Predictions of a model fitted to DFT for materials that may not exist (not first-principles results)

| compound | symmetry | theory | predicted smallest direct gap [eV] |
|---|---|---|---|
| K₂BaSiOSe₃ | Pmn2₁ | ML-DFT-HSE06 | 3.73 |
| CdBeTe2 | Cm | ML-DFT-HSE06 | 2.48 |
| GdOI | P4/nmm | ML-r2SCAN+rVV10 | 3.57 |
| Ba₂Sr₄CdHg₂Pb₃Br₂₄ | C2/c | ML-r2SCAN+U+rVV10 | 2.77 |